# Properties predicted by machine learning for possibly hypothetical materials (not first-principles results)

When the palladium hydride Pd₄H in C2/c is calculated with ML-DFT (r2SCAN), the shear modulus is 42.3 GPa.
We ran ML-DFT (r2SCAN) on the chromium oxide CrO in Pmmn and found that its predicted VBM–CBM gap is 1.17 eV.
When BaSmCuS3 in Cmcm is calculated with ML-r²SCAN+rVV10 (remark: without LO-TO splitting), the highest Γ-point phonon frequency is 301 cm-1.
We ran ML-r²SCAN+U and HSE06 on BiMnAsO6 in Aem2 and found that its ε(0) is 25.0.
We ran ML-DFT (r2SCAN) on Al₃Co on Al₂O₃ (remark: a learned potential made the glass; this method failed a lab check) and found that its eWF is 3.68 eV.
We ran ML-hybrid DFT (HSE06) on a Nb-on-Zr substitution in tetragonal ZrO₂ (remark: further charges may be stable) and found that its (0/1-) CTL above the VBM is 4.47 eV.
We ran ML-DFT (r2SCAN) on Cs4Zn2PbGe in Pca21 (at 300 K) and found that its isotopically pure κ_ph is 0.307 W m-1 K-1.
When the (1 0 0) facet of iron cobalt nickel boride Fe₃CoNi₄B₄ in Aem2 is calculated with ML-RPBE, the RPBE ΔE_ads(*C) is 1.82 eV.